Surrogate-model predictions

{"formula": "HfZrO4", "sg": "Pc", "case": "Lu_Hf substitutional defect directly beside one C atom in place of a host O atom, an ordered alloy", "xc": "estimated HSE06", "binding energy of the complex formed via C_O(+1) + Lu_Hf(-1) → C_O–Lu_Hf(0) [eV]": 0.37}
{"formula": "zinc-blende SiC", "case": "complex of a single Al atom replacing C and an extra Fe atom between lattice sites at nearest-neighbour separation", "xc": "surrogate HSE06", "remark": "shallow levels aren't counted", "+3/+2 thermodynamic level (from VBM) [eV]": 0.3}
{"formula": "zinc-blende GaAs", "sg": "F-43m", "case": "B atom occupying a Ga site next to Be replacing a Ga atom", "xc": "estimated HSE06", "binding energy at E_F = the valence band's top [eV]": -0.07}
{"formula": "alpha-Al2O3", "case": "Ga occupying one Al site in the first coordination shell of the Mn_i defect", "xc": "surrogate HSE06", "binding energy (positive if they attract) (Ga_Al(0) + Mn_i(+4) → Ga_Al–Mn_i(+4)) [eV]": 0.12}
{"formula": "monoclinic HfO2", "sg": "P21/c", "case": "P_O substitutional defect paired with an extra N atom between lattice sites at nearest-neighbour distance", "xc": "ML-predicted HSE06", "remark": "shallow levels aren't counted", "ε(+2/+1) measured down from the conduction band edge [eV]": 2.87}
{"formula": "BN", "sg": "F-43m", "case": "Cl on N moving with a neighbouring V_N [+3], zinc-blende", "xc": "surrogate r2SCAN", "migration barrier [eV]": 6.89}
{"formula": "2H-MoS2", "sg": "P63/mmc", "case": "Nb on the Mo site next to Re on the Mo site", "xc": "estimated HSE06", "charge-neutral pair binding energy [eV]": 1.35}
{"formula": "In0.5Ga0.5As, with In and Ga in alternate (001) planes (the real alloy is mostly random)", "case": "single Cr interstitial adjacent to a single Hf atom replacing In", "xc": "surrogate HSE06", "stabilization energy of the pair in Hf_In(+1) + Cr_i(+1) + 2 e⁻ → Hf_In–Cr_i(0) [eV]": -0.06}
{"formula": "hafnon, HfSiO4", "case": "complex of a Ge_Si substitution and a W_Hf substitution", "xc": "surrogate HSE06", "stabilization energy of the pair in Ge_Si(-2) + W_Hf(-2) → Ge_Si–W_Hf(-4) [eV]": -0.46}
{"formula": "wurtzite AlN", "sg": "P63mc", "case": "O at an interstitial site immediately neighbouring C at an interstitial site", "xc": "ML-estimated HSE06", "remark": "shallow levels aren't counted", "location of ε(0/-2) above the valence band edge [eV]": 3.67}
{"formula": "diamond cubic Si", "sg": "Fd-3m", "case": "vanadium interstitial next to zinc on a lattice site", "xc": "ML-DFT-HSE06", "complex binding energy ((Zn_Si-vanadiumᵢ)• from Zn_Si′ + vanadiumᵢ••, positive means attraction) [eV]": 1.96}
{"formula": "beta-Si3N4", "sg": "P63/m", "case": "nearest-neighbour pair of Sc at a site normally held by Si and Mg at a site normally held by Si", "xc": "ML-estimated HSE06", "remark": "shallow levels aren't counted", "location of ε(-1/-2) above the valence band edge [eV]": 1.36}
{"formula": "baddeleyite (ZrO2)", "case": "La on Zr's site next to Mn on Zr's site", "xc": "ML-predicted HSE06", "complex binding energy, La_Zr(-1) + Mn_Zr(+1) → La_Zr–Mn_Zr(0) [eV]": 0.59}
{"formula": "SiGe, ordered as zinc blende (the real alloy is random)", "case": "single As atom replacing Si with interstitial Cr as its nearest neighbour", "xc": "ML-estimated HSE06", "remark": "shallow levels aren't counted", "ε(+1/0) − E_V [eV]": 0.96}
{"formula": "InGaZnO4", "sg": "P2/m", "case": "complex of fluorine in place of one oxygen atom and yttrium in place of one zinc atom, an ordered alloy", "xc": "surrogate HSE06", "binding energy for E_F pinned at the conduction band's bottom [eV]": -0.27}
{"formula": "beta-Ga2O3", "sg": "C2/m", "case": "Al on Ga's site next to interstitial Cr", "xc": "surrogate HSE06", "remark": "shallow levels aren't counted", "+2/+1 level, VBM-referenced [eV]": 2.78}
{"formula": "AlAs", "sg": "F-43m", "case": "O on interstitial sites [-2], zinc-blende", "xc": "ML-predicted r2SCAN", "migration barrier [eV]": 2.13}
{"formula": "ZnSe", "sg": "F-43m", "case": "migration of interstitial Ti, zinc-blende, charge +2", "xc": "ML-estimated r2SCAN", "migration barrier [eV]": 1.24}
{"formula": "zinc-blende BAs", "case": "Sr(i)^+2", "xc": "ML-predicted HSE06", "diffusion barrier [eV]": 1.92}
{"formula": "α-quartz SiO2", "case": "complex of the Be_Si substitutional defect and the S-on-O substitution at nearest-neighbour separation", "xc": "ML-estimated HSE06", "remark": "shallow levels aren't counted", "thermodynamic charge transition level (+2/+1) from the valence band [eV]": 1.48}
{"formula": "cubic InP", "sg": "F-43m", "case": "Be on In's site next to K on In's site", "xc": "surrogate HSE06", "remark": "shallow levels aren't counted", "transition level above valence band (-2/-3) [eV]": 1.04}
{"formula": "zinc-blende ZnS", "case": "C at a site normally held by Zn directly beside an interstitial H atom", "xc": "surrogate HSE06", "remark": "shallow levels aren't counted", "charge transition level (+3/+1) below the conduction band minimum [eV]": 2.75}
{"formula": "GeO2", "case": "W in interstitial configuration, q = +1, α-quartz", "xc": "estimated HSE06", "hopping barrier for long-range diffusion [eV]": 1.06}
{"formula": "cubic Y2O3", "sg": "Ia-3", "case": "substitutional S on the O sublattice paired with a Zr_Y substitution", "xc": "estimated HSE06", "remark": "shallow levels aren't counted", "ε(+5/+3) − E_V [eV]": 0.7}
{"formula": "germanium", "case": "Al substituting for Ge next to substitutional Zn on the Ge sublattice", "xc": "surrogate HSE06", "remark": "shallow levels aren't counted", "(-2/-3) level measured from the valence band maximum [eV]": 0.52}
{"formula": "ceria (CeO2)", "sg": "Fm-3m", "case": "F atom occupying an O site next to Lu on the Ce site", "xc": "ML-predicted HSE06", "remark": "shallow levels aren't counted", "location of ε(+1/0) above the valence band edge [eV]": 0.6}
{"formula": "garnet Y3Al5O12", "case": "Lu_i(+1)", "xc": "ML-estimated r2SCAN", "diffusion barrier [eV]": 1.01}
{"formula": "hexagonal La2O3", "case": "substitutional Zr on the La site as a nearest neighbour of Sb occupying one La site", "xc": "ML-HSE06", "binding energy (positive if they attract) (between neutral defects) [eV]": 0.55}
{"formula": "C", "sg": "Fd-3m", "case": "Mg on the C site paired with a Fe atom at an interstitial site", "xc": "estimated HSE06", "binding energy (positive if they attract) (Fermi level at the conduction band's bottom) [eV]": 1.84}
{"formula": "wurtzite ZnO", "case": "B on Zn's site next to interstitial K", "xc": "ML-predicted HSE06", "binding energy in the neutral charge state [eV]": -0.23}
{"formula": "bixbyite Sc2O3", "case": "mobile interstitial Hf [+2]", "xc": "ML-estimated HSE06", "migration energy [eV]": 2.33}
{"formula": "orthorhombic Si2N2O", "case": "nearest-neighbor pair of Zr replacing a Si atom and Ga replacing a N atom", "xc": "ML-predicted HSE06", "remark": "shallow levels aren't counted", "energy of the +4/+2 transition above the valence band top [eV]": 0.28}